# Surrogate-model predictions for known or invented materials (not simulated directly)

- La<sub>2</sub>Ni<sub>3</sub>/GaN (10-10) metal-semiconductor junction: ML-r2SCAN interface energy 0.01 J/m2
- amorphous Zr80Ta13Fe7: ML-r2SCAN (remark: a learned potential made the glass) mass per unit volume 7.69 g/cc